SiO2/HfO2 (amorphous, oxide dipole layer with Mg/Pr = 75/25) by ML-r2SCAN meta-GGA (remark: a learned potential made the glass; this method failed a lab check; the HfO2 is largely crystalline) -> threshold shift -0.435 V
SiO2/HfO2 (amorphous, oxide dipole layer with Be/Tl = 50/50) by ML-r2SCAN meta-GGA (remark: a learned potential made the glass; this method failed a lab check; the HfO2 is largely crystalline) -> threshold shift -0.720 V
SiO2/HfO2 (amorphous, oxide dipole layer with Ag/Hg = 75/25) by ML-r2SCAN meta-GGA (remark: a learned potential made the glass; this method failed a lab check; the HfO2 is largely crystalline) -> threshold shift -0.882 V
amorphous SiO2/HfO2 with an oxide layer of 50% Nb and 50% Te by ML-r2SCAN meta-GGA (remark: a learned potential made the glass; this method failed a lab check; the HfO2 is largely crystalline) -> threshold shift -0.635 V
SiO2/HfO2 (amorphous, oxide dipole layer with Sn/Nd = 75/25) by ML-r2SCAN meta-GGA (remark: a learned potential made the glass; this method failed a lab check; the HfO2 is largely crystalline) -> threshold shift -0.168 V
SiO2/HfO2 (amorphous, oxide dipole layer with Ho/Dy = 75/25) by ML-r2SCAN meta-GGA (remark: a learned potential made the glass; this method failed a lab check; the HfO2 is largely crystalline) -> threshold shift -0.352 V
amorphous SiO2/HfO2 with an oxide layer of 75% Be and 25% Nb by ML-r2SCAN meta-GGA (remark: a learned potential made the glass; this method failed a lab check; the HfO2 is largely crystalline) -> threshold shift 0.086 V
SiO2/HfO2 (amorphous, oxide dipole layer with Nb/Eu = 75/25) by ML-r2SCAN meta-GGA (remark: a learned potential made the glass; this method failed a lab check; the HfO2 is largely crystalline) -> threshold shift -0.209 V